| Formula | Symmetry | Theory | Remark | top zone-centre optical mode [cm^-1] |
|---|---|---|---|---|
| Ni5 Sr1 | P6/mmm, hexagonal | ML-DFT-r2SCAN | without LO-TO splitting | 287 |
| Cu1 O2 Se2 Sr2 Zn1 | P3m1, trigonal | ML-DFT-r2SCAN | without LO-TO splitting | 582 |